ML-r2SCAN gives PtCaPb4 in F-43m a formation energy per atom including spin-orbit coupling of -0.26 eV atom⁻¹.
ML-r²SCAN+rVV10 predicts that Sr2Ni2Sn in Immm has a mean atomic volume of 23.3 A^3/atom.
ML-r2SCAN gives La7Pt5 in C2/m a formation energy per atom including spin-orbit coupling of -1.02 eV atom⁻¹.
ML-r2SCAN gives NbZnIn2 in I-4m2 an imaginary part of the dielectric function at 633 nm of 15.9.
ML-HSE06 predicts that MgFeF4(110) surface in Cmmm (from the bulk band edges) has a conduction band minimum below the vacuum level of 2.47 eV.
ML-r²SCAN+rVV10 predicts that Zr3Hg4I9Br8 in Ama2 (T/K = 300) has a lattice contribution to the thermal conductivity of 0.37 W/m·K.
ML-r2SCAN predicts that TiZn6Ag4 in P3 has a visible transmittance T_vis at a film thickness of 10 nm of 16.2 %.
ML-r²SCAN+U shifted to the HSE06 gap predicts that ZrGeIrO6 in P-31c has a Δn at 589 nm of 0.49.